These notes report only estimates from a machine-learned model of what the named methods would give, not calculations or measurements. Some random noise has been added.

We consider an interface holding Cl impurities at 3.8e14 cm⁻² between Sn(100) and SiO2(111) (α-cristobalite structure) (remark: not checked against measurements), for which the surrogate r2SCAN relaxed interfacial work of separation is 0.2 J/m².
The short answer is that the surrogate HSE06 binding energy (energy released when two neutral defects form a neutral pair) for Li substituting for Ge in the first coordination shell of Pd at a site normally held by Ge in SiGe is about 0.8 eV.
Question: For Bi substituting for O and the N-on-O substitution in adjacent positions in the Al2O3 (R-3c) lattice, what is the pair binding strength (energy by which the neutral pair lies below its separate neutral constituents) in surrogate HSE06? Answer: 1.9 eV.
Property: defect-pair binding energy (all species neutral, positive for attraction); system: the first-neighbour pair formed by an extra Co atom between lattice sites and vanadium on the Al sublattice in AlAs (F-43m); surrogate HSE06 value: 1.2 eV.
Going by surrogate HSE06, the neutral-pair binding energy for the first-neighbour pair formed by O substituting for Si and the Pd interstitial in SiGe, ordered as zinc blende (the real alloy is random) should be 1.6 eV.
What does surrogate HSE06 give for the defect-pair binding energy (all species neutral, positive for attraction) of the Te monovacancy directly beside one Cu atom in place of a host Zn atom in zinc-blende ZnTe? about 2.3 eV.
The entry for the complex formed when one Pd atom in an interstitial position joins a monovacancy with three B substituted in its first shell in Si records the surrogate HSE06 interstitial detachment energy (cost of moving the added interstitial far from the cluster, all species neutral) as 3.4 eV.
For the interfacial segregation energy (energy at the preferred interface site, taking the semiconductor interior as zero) of an interface between PdCu3 and SiGe(110) containing Sb occupying one Si site (remark: an idealized interface), surrogate r2SCAN yields -0.9 eV.
Using surrogate r2SCAN, we find that the work of separation for the interface between Pt(111) and Ga-ended 211 MAX-type Ti2GaC(0001) containing an amount of O equivalent to 2/3 ML (remark: not checked against measurements) is 2.14 J/m2.
What does surrogate HSE06 give for the incremental interstitial binding energy of interstitial Nb trapped by a vacancy decorated with three Si on adjacent substitutional sites in germanium (remark: all defects neutral)? about 3.8 eV.
Modelling the Ag(111)-on-SrO-ended SrTiO3(001) (cubic perovskite structure) interface carrying an amount of O equivalent to 0.58 ML (remark: not checked against measurements) with surrogate r2SCAN, one finds that the impurity-modified work of separation is 0.8 J/m².
With exchange and correlation described by surrogate HSE06, the neutral-pair binding energy (positive when the pair is more stable than its separate neutral parts) for the nearest-neighbour pair of Nb at a site normally held by Sn and the V_Sn defect in SnO (P4/nmm) is about 1.4 eV.
For one Ta atom in place of a host Sr atom and a single N interstitial in adjacent positions in the SrTiO3 lattice, the pair stabilization energy (energy saved by combining two neutral defects into a neutral complex) at the surrogate HSE06 level of theory is 4.6 eV.
Surrogate HSE06 puts the defect-pair binding energy (all species neutral, positive for attraction) for a defect pair in zinc-blende ZnS with the P-on-S substitution next to the Zr interstitial at about 4.07 eV.
The surrogate r2SCAN+rVV10 number for the film-substrate work of separation (including relaxation, with the impurity remaining on the surface where it is more stable) of Al3Sc(111) on C40-type TaSi2(0001) with an amount of S equivalent to 0.83 ML where the two meet (remark: this method has passed no lab check, and failed one on pairs that react) is 1.91 J/m².
Entry for a pair of adjacent defects in Ge comprising substitutional Mo on the Ge site and a monovacancy: surrogate HSE06 neutral-pair binding energy (positive when the pair is more stable than its separate neutral parts) = about 1.9 eV.
For reference, the surrogate r2SCAN+rVV10 separation energy per unit area (after relaxation, impurity kept on the side that minimizes the energy) for Sn(100) deposited over H at 8.4 atoms per nm² on MoSi-ended A15-type Mo3Si(001) (remark: this method has passed no lab check, and failed one on pairs that react) is about 0.8 J/m2.
Checked the surrogate HSE06 association energy (energy released on pairing, with all species neutral) for the first-neighbour pair formed by one Sc atom in place of a host Si atom and the O_i defect in SiGe (F-43m) and got 1.54 eV.
